ML-r²SCAN predicts that Ba1 La2 N4 Zr1 (space group Cmcm, No. 63) has an effective mass of holes in the c direction of 1.99 m_e. ML-r²SCAN gives Dy1 Gd1 S3 (space group P4_2nm, No. 102) an effective mass of holes in the c direction of 1.00 m_e. ML-r²SCAN gives PaTlCd7F20 (space group Cmc21) an effective mass of holes in the c direction of 13.6 m_e. ML-r2SCAN+rVV10 predicts that Ag1 In5 Se8 (space group P-42m, No. 111) has an effective mass of holes in the c direction of 5.5 m_e. ML-r²SCAN predicts that Ca3C3Se (space group P-6m2) has an effective mass of holes in the c direction of 0.74 m_e. ML-r²SCAN predicts that Ca3 H5 I1 (space group Cmcm, No. 63) has an effective mass of holes in the c direction of 0.83 m_e. ML-r2SCAN+U predicts that Fe1 Ir1 O6 Sr3 (space group R-3c, No. 167) has an effective mass of holes in the c direction of 2.84 m_e. ML-r²SCAN predicts that Cu1 F7 In1 Na2 (space group Imma, No. 74) has an effective mass of holes in the c direction of 6.3 m_e. ML-r2SCAN+rVV10 predicts that Ba1 Se1 (space group P6_3/mmc, No. 194) has an effective mass of holes in the c direction of 0.33 m_e. ML-r2SCAN+U predicts that In1 Lu1 Mn2 O6 (space group R3, No. 146) has an effective mass of holes in the c direction of 1.17 m_e. ML-r2SCAN+U+rVV10 predicts that Br14 Mn3 Na6 (space group P3, No. 143) has an effective mass of holes in the c direction of 10.2 m_e. ML-r2SCAN+U gives Li4 Mn3 O7 (space group C2, No. 5) an effective mass of holes in the c direction of 6.9 m_e. ML-r2SCAN+rVV10 gives B2 Ba1 O6 Pb2 (space group P-3, No. 147) an effective mass of holes in the c direction of 4.0 m_e. ML-r²SCAN predicts that Cu3 In2 O6 Sb1 (space group R-3c, No. 167) has an effective mass of holes in the c direction of 7.1 m_e. ML-r²SCAN gives LaBiOSe2 (space group P4/nmm) an effective mass of holes in the c direction of 13.8 m_e. ML-r2SCAN+rVV10 predicts that ordered SrTe0.75S0.25 (space group P3m1, No. 156) has an effective mass of holes in the c direction of 1.33 m_e. ML-r2SCAN+rVV10 predicts that N4 O3 Sb3 (space group P2_1/c, No. 14) has an effective mass of holes in the c direction of 2.49 m_e. ML-r2SCAN+rVV10 gives F7 Li1 Sb2 (space group P2_1/c, No. 14) an effective mass of holes in the c direction of 4.5 m_e. ML-r2SCAN+rVV10 predicts that K4AgI5 (space group P21/m) has an effective mass of holes in the c direction of 3.0 m_e. ML-r²SCAN predicts that As3 Cd2 K1 Mg2 (space group R-3m, No. 166) has an effective mass of holes in the c direction of 3.4 m_e. ML-r²SCAN predicts that Cd1 Cl4 Li2 (space group R-3, No. 148) has an effective mass of holes in the c direction of 4.5 m_e. ML-r2SCAN+rVV10 predicts that RbNa2P (space group Pmmn) has an effective mass of holes in the c direction of 7.9 m_e. ML-r²SCAN gives Br2 Cu2 O5 Te2 (space group I4/mmm, No. 139) an effective mass of holes in the c direction of 4.2 m_e. ML-r²SCAN predicts that Lu1 O3 Y1 (space group R-3, No. 148) has an effective mass of holes in the c direction of 3.8 m_e. ML-r2SCAN+rVV10 gives Ag1 Br5 Cs1 Y1 (space group C2/c, No. 15) an effective mass of holes in the c direction of 1.87 m_e. ML-r2SCAN+rVV10 predicts that Ba6 Cd6 K1 Rb2 Sb9 (space group P-4, No. 81) has an effective mass of holes in the c direction of 1.00 m_e. ML-r2SCAN+rVV10 gives Cl4 K1 Na1 Pt1 (space group P2_1, No. 4) an effective mass of holes in the c direction of 5.9 m_e. ML-r²SCAN predicts that O12 Pd1 Rb2 Se3 (space group P-31m, No. 162) has an effective mass of holes in the c direction of 13.4 m_e. ML-r²SCAN gives Ba4 Ca8 H18 O3 (space group P-1, No. 2) an effective mass of holes in the c direction of 2.54 m_e. ML-r2SCAN+rVV10 gives Au1 La1 S1 Te1 (space group Pbca, No. 61) an effective mass of holes in the c direction of 1.07 m_e. ML-r²SCAN predicts that Al1 As1 F5 O2 Rb1 (space group P-1, No. 2) has an effective mass of holes in the c direction of 8.2 m_e. ML-r²SCAN predicts that C1 Ru1 Si65 (space group R3, No. 146) has an effective mass of holes in the c direction of 1.18 m_e.